Rough figures, taken from calculations and perturbed at random

Calculations on migration of the carbon interstitial in Ru with approximate r2SCAN yield a barrier to migration in the [0 0 1] direction of 1.14 eV.
Calculations on Mn migration by the interstitial mechanism in BN [F-43m] (zinc-blende, charge 0, unpaired electrons: 1) with approximate r2SCAN (remark: If the spin changes on the way, to 3 unpaired electrons, the barrier in r2SCAN could be as low as 1.60 eV; If the spin changes on the way, to 3 unpaired electrons, the barrier in HSE06 could be as low as 1.38 eV) yield a three-dimensional migration energy of 2.28 eV.
Calculations on oxygen-vacancy-assisted migration of oxygen-site carbon in Ga2O3 [No. 12] (β-phase, q=0) with approximate HSE06 yield a barrier to migration in the [0 1 0] direction of 2.69 eV.
With approximate r2SCAN, we obtain for migration of the argon interstitial in Al2O3 [No. 167] (corundum, q=0) (remark: The lowest form's or the saddle's largest moves, in the smaller cell and then in HSE06, add up to over 0.8 Å, so HSE06's value is less sure) a migration barrier in the (0 0 1) plane of 0.88 eV.
Calculations on H migration by the interstitial mechanism in ZrSiO4 [I41/amd] (zircon-type, charge -1) with approximate HSE06 yield a three-dimensional migration energy of 0.63 eV.
With approximate HSE06, we obtain for migration of the boron interstitial in GaP (q=+1) a three-dimensional migration energy of 0.83 eV.
With approximate r2SCAN, we obtain for migration of the helium interstitial in Si2N2O [No. 36] (orthorhombic, q=0) a barrier to migration in the [0 0 1] direction of 0.26 eV.
Calculations on migration of the fluorine interstitial in ZnTe (q=-1) with approximate r2SCAN yield a three-dimensional migration energy of 1.42 eV.
Calculations on migration of the gold interstitial in MgO (q=-1) with approximate HSE06 yield a three-dimensional migration energy of 0.75 eV.
With approximate r2SCAN, we obtain for migration of the tantalum interstitial in Al5Y3O12 [No. 230] (garnet, q=+5) (remark: In r2SCAN a form with the displaced host atom further from the guest, or the host further rearranged, lies up to 0.5 eV below the lowest compact form) a three-dimensional migration energy of 2.34 eV.
With approximate r2SCAN, we obtain for migration of the manganese interstitial in SnO2 [No. 136] (rutile, q=+2, unpaired electrons: 5) a barrier to migration in the [0 0 1] direction of 0.47 eV.
Calculations on migration of the boron interstitial in AlN (q=-1, unpaired electrons: 2) with approximate r2SCAN (remark: If the spin changes on the way, to 0 unpaired electrons, the barrier in r2SCAN could be as low as 0.70 eV; In HSE06 the form with 0 unpaired electrons is 0.08 eV lower, and its own barrier is 0.64 eV) yield a migration barrier in the (0 0 1) plane of 1.77 eV.
With approximate r2SCAN, we obtain for migration of the gold interstitial in TiO2 [No. 141] (anatase, q=+1) a three-dimensional migration energy of 1.6 eV.
With approximate r2SCAN, we obtain for rhodium-vacancy-assisted migration of rhodium-site chromium in Rh a three-dimensional migration energy of 1.8 eV.
With approximate r2SCAN, we obtain for Ar migration by the interstitial mechanism in Si [Fd-3m] (diamond-cubic, charge 0) a three-dimensional migration energy of 1.17 eV.
Calculations on migration of the magnesium interstitial in GaInAs2 [No. 115] (ordered zinc-blende, q=+2) with approximate r2SCAN yield a migration barrier in the (0 0 1) plane of 0.85 eV.